CsBiMo₂O₈ (P2/c, #13), 300 K by ML-DFT (r2SCAN) => monoisotopic lattice thermal conductivity 0.83 W m⁻¹ K⁻¹
Rb₄Na₂Cd₉O₁₂ (C2/c, #15) by ML-DFT (r2SCAN) (remark: without LO-TO splitting) => highest optical phonon frequency at Γ 554 cm⁻¹